Estimated by a model fitted to DFT

| compound | method | remark | work of separation [J/m²] |
|---|---|---|---|
| R-3m Pt3Te4(0001) on R-3m RbLuS2(0001) | surrogate r²SCAN+rVV10 | this method failed a lab check: work of separation | 0.34 |